| crystal | theory | remark | modulus of elasticity [GPa] |
|---|---|---|---|
| a-Ga13Se87 | ML-r²SCAN+rVV10 | a learned potential made the glass | 15.6 |
| a-C0.96Si0.04 (mass density 3.450 g cm⁻³) | ML-r²SCAN+rVV10 | a learned potential made the glass | 722 |
| amorphous W52Co33B15 | ML-DFT-r2SCAN | a learned potential made the glass; the modulus is about 15% above a fully relaxed glass's | 227 |
| a-Hf0.46Y0.34Na0.16Zr0.04O1.59 | ML-r²SCAN+rVV10 | a learned potential made the glass | 116 |
| a-B0.75N0.13Si0.12 (mass density 1.539 g cm⁻³) | ML-r²SCAN+rVV10 | a learned potential made the glass | 97 |
| amorphous H42N30Zr7B21 at 2.545 g/cm³ | ML-r²SCAN+rVV10 | a learned potential made the glass | 263 |
| amorphous Co17La58Zr25 alloy | ML-DFT-r2SCAN | a learned potential made the glass; the modulus is about 15% above a fully relaxed glass's | 32.9 |
| a-Ge8La67Se25 | ML-r²SCAN+rVV10 | a learned potential made the glass | 40.6 |
| amorphous In72Zn15Zr13 oxide | ML-r²SCAN+rVV10 | a learned potential made the glass | 109 |
| a-Ge28Sb25Te47 | ML-r²SCAN+rVV10 | a learned potential made the glass | 26.5 |
| a-Ta0.39Nb0.23Bi0.22Ti0.16O2.2 | ML-r²SCAN+rVV10 | a learned potential made the glass | 78 |
| a-Al0.91La0.09O1.5 | ML-r²SCAN+rVV10 | a learned potential made the glass | 141 |